Predictions of a model fitted to DFT for materials that may not exist (not first-principles results):

Calculations on the (011) surface of YTaF8 (space group P21/c) with an ML model of the study of adsorption in HSE06+D4 (starting from r2SCAN+rVV10's structures) yield an adsorption energy of CO by HSE06+D4 of -0.45 eV.

With ML-HSE, we obtain for Ca7PdSn16O32 (space group #8) an estimated band gap of 2.08 eV.

With ML-r²SCAN, we obtain for Ca4PdSe3 (space group #166) a bulk modulus of 49.9 GPa.

Calculations on C-terminated W2C(110) with a Ni(111) overlayer with ML-r2SCAN+rVV10 (remark: this method failed a lab check) yield a work of separation of 3.71 J/m².

With ML-r2SCAN+rVV10, we obtain for YF3(111) with a Mg(0001) overlayer (remark: this method failed a lab check) a work of separation of 0.53 J/m².

Calculations on the (001) surface of Co2Fe3P3 (space group I4/mmm) with an ML model of the study of adsorption in HSE06+D4 (starting from r2SCAN's structures) yield an adsorption energy of H by HSE06+D4 of -0.46 eV.

With ML-GGA-PBEsol, we obtain for La2RhPt3Ge4 (space group P-4m2) a formation energy of -0.98 eV/atom.

With ML-r2SCAN with HSE06's shift, we obtain for amorphous 56SnO2–22HfO2–13SrO–9ZrO2 (mol%) (remark: a learned potential made the glass; this method failed a lab check) an estimated Tauc gap of 3.50 eV.

With ML-HSE, we obtain for Tl3Fe2Si3RuO12 (space group #23) an estimated band gap of 2.28 eV.

With ML-r2SCAN, quasi-harmonic to first order, we obtain for SrSi3Ni5Sn2Pd8 (space group R-3m) a mean linear thermal expansion at 300 K by r2SCAN of 13.2 10⁻⁶/K.

Calculations on the (150) surface of NiW2B (space group #63) with ML-GGA-PBEsol yield a work function of 4.95 eV.

With ML-r2SCAN+rVV10, we obtain for amorphous Sb59Zn19Sn17Si5 oxide (remark: a learned potential made the glass) a Young's modulus of 95 GPa.

Calculations on Ag2MgSnS4 (space group #121) with ML-r2SCAN, averaged at 300 K, over all directions yield a mean hole mass of 1.12 mₑ.

With ML-HSE, we obtain for the (101) surface of MgMo2O7 (space group P21) (from the bulk band edges) an ionization potential of 9.82 eV.

Calculations on amorphous Si84Ta16 oxynitride with 65% N with ML-r2SCAN+rVV10 (remark: a learned potential made the glass) yield a density of 4.10 g/cm³.

With ML-r2SCAN+U, we obtain for NiGa2O4 (nickel gallate) (space group #160) a formation energy of -1.87 eV/atom.